{"compound": "Zn2FeNbO6", "space_group": "R3", "method": "ML-r2SCAN+U", "B0 [GPa]": 185}